Estimated by a model fitted to DFT

compound & theory & remark & work of separation [J/m²] \\
\hline
WN(0001) [P-6m2]/HfO₂(10-1) [P2₁/c] interface & ML-predicted r²SCAN+rVV10 & this method failed a lab check: work of separation & 2.29 \\
LaPd₃(100) [Pm-3m]/Ni₅Ge₃(100) [C2] interface & ML-predicted r²SCAN+rVV10 & - & 3.27 \\
LiGa(111) [Fd-3m]/CoPt(100) [P4/mmm] interface & ML-predicted r²SCAN+rVV10 & - & 3.15 \\
TbVO₄(110) [I4₁/amd]/GaN(10-10) [P6₃mc] interface & ML-predicted r²SCAN+rVV10 & - & 1.08 \\
TmAu(100) [Pm-3m]/Co(0001) [P6₃/mmc] interface & ML-predicted r²SCAN+rVV10 & - & 3.46 \\
Fm-3m Th(111) on I41/amd ThSiO4(100) & ML-predicted r²SCAN+rVV10 & this method failed a lab check: work of separation & 1.49 \\
P-3m1 Ti2O(10-10) on Pnnm Pd2B(010) & ML-predicted r²SCAN+rVV10 & - & 4.27 \\
Pm-3m ErMg(111) on P63/mmc Ho(0001) & ML-predicted r²SCAN+rVV10 & - & 2.41 \\
Sn(110) [I4₁/amd]/TeO₃(11-20) [R-3c] interface & ML-predicted r²SCAN+rVV10 & this method failed a lab check: work of separation & 2.75 \\
P63/mmc Ti3Al(20-21) on F-43m AlAs(110) & ML-predicted r²SCAN+rVV10 & this method failed a lab check: work of separation & 2.32 \\
Li₂Te(111) [Fm-3m]/Ga₂AsP(001) [P-4m2] [zincblende (100)] interface & ML-predicted r²SCAN+rVV10 & - & 0.71 \\
P63/mmc Tl(10-10) on Fm-3m Fe3Al(100) & ML-predicted r²SCAN+rVV10 & - & 1.98 \\
Pm-3n V3Sb(110) on Cmce Ga(111) & ML-predicted r²SCAN+rVV10 & - & 4.67 \\
LaH₂(111) [Fm-3m]/Ti₅Se₄(110) [I4/m] interface & ML-predicted r²SCAN+rVV10 & - & 1.13 \\
W(100) [Im-3m]/NbIr₃(100) [Pm-3m] interface & ML-predicted r²SCAN+rVV10 & - & 6.18 \\
PtSn₂(111) [Fm-3m]/SrF₂(111) [Fm-3m] interface & ML-predicted r²SCAN+rVV10 & this method failed a lab check: work of separation & 0.27 \\
Pnma Ir2Si(001) on R3m InSe(0001) & ML-predicted r²SCAN+rVV10 & this method failed a lab check: work of separation & 0.71 \\
Sc₂S₃(001) [Fddd]/CaCN₂(01-12) [R-3m] interface & ML-predicted r²SCAN+rVV10 & - & 1.16 \\
Cu(111) [Fm-3m]/YPtSb(100) [F-43m] interface & ML-predicted r²SCAN+rVV10 & this method failed a lab check: work of separation & 2.06 \\
MgAu(110) [Pm-3m]/La₁₀Si₈O₃(10-10) [P6/mmm] interface & ML-predicted r²SCAN+rVV10 & - & 1.7 \\
In(110) [I4/mmm]/Ta₄N₅(001) [I4/m] interface & ML-predicted r²SCAN+rVV10 & - & 1.28 \\
CuAu(101) on SiO2(001) (α-cristobalite structure) & ML-predicted r²SCAN+rVV10 & this method failed a lab check: a work of adhesion's change between two substrates & 1.35 \\
Li(110) deposited on NbN(110) (rock salt structure) & ML-predicted r²SCAN+rVV10 & this method has passed no lab check, and failed one on pairs that react & 2.51 \\
TiIr₃(111) [Pm-3m]/SrAl₄O₇(100) [C2/c] interface & ML-predicted r²SCAN+rVV10 & this method failed a lab check: work of separation & 1.35 \\